Learned estimates of DFT results for possibly hypothetical materials

Compound & Space group & System & Functional & Remark & Result \\
\hline
largely disordered Pt$_3$Sr/HfSiO$_4$ stack, interfacial oxygen 7 nm⁻² & - & - & ML-r2SCAN meta-GGA & a learned potential made the glass & unrelaxed W$_{sep}$ 2.1 J/m^2 \\
cubic Ni$_2$MnGe & Fm$\bar{3}$m, cubic & - & ML-r2SCAN meta-GGA & - & plasma frequency ω$_p$ 6.2 eV \\
monoclinic Zn$_6$Al$_5$ & Cm, monoclinic & - & ML-r2SCAN meta-GGA & - & estimated band gap E$_g$ 0.0 eV \\
LiAgTiF6 & P321 & - & ML-HSE06 hybrid DFT & - & high-frequency dielectric constant 2.4 \\
film of hexagonal Re (0001) on rhombohedral NaTlO$_2$ (10$\bar{1}$4) & - & - & ML-r2SCAN+rVV10 with HSE06 band edges & this method failed a lab check & E$_c$ − E$_F$ at the interface -0.6 eV \\
orthorhombic LaWC$_2$ & Pnma, orthorhombic & - & ML-r2SCAN meta-GGA & - & estimated band gap E$_g$ 0.0 eV \\
orthorhombic RuS$_2$ & Pnnm, orthorhombic & - & ML-HSE06 hybrid DFT & - & estimated band gap E$_g$ 1.8 eV \\
In$_x$Ga$_{1-x}$As (x = 0.125)/In$_{0.8125}$Al$_{0.1875}$As$_{0.9375}$P$_{0.0625}$ heterojunction on a (001) InP substrate & - & - & ML-HSE06+SOC & this method failed a lab check & conduction band offset of In$_{0.8125}$Al$_{0.1875}$As$_{0.9375}$P$_{0.0625}$ with respect to In$_{0.125}$Ga$_{0.875}$As 0.0 eV \\
trigonal LaAgMo$_2$O$_8$ & P$\bar{3}$m1, trigonal & antisite Mo on the Ag sublattice (Mo$_{Ag}$) & ML-DD-RSH-CAM & further charges may be stable & (+1/0) level relative to the valence band maximum 4.6 eV \\
Pnma SrY2O4(100) on Ia-3 Gd2O3(110) & - & - & ML-r2SCAN+rVV10 with HSE06 band edges & 4f levels left out & valence band offset of SrY$_2$O$_4$ with respect to Gd$_2$O$_3$ 0.2 eV \\
Sr$_2$CrWO$_6$ double perovskite (1 0 0) & I4/m, tetragonal & - & ML-r2SCAN meta-GGA & - & r²SCAN adsorption energy of CO -1.3 eV \\
TiRu/ZrO$_2$ stack & - & - & ML-r2SCAN meta-GGA & a learned potential made the glass & unrelaxed W$_{sep}$ 3.5 J/m^2 \\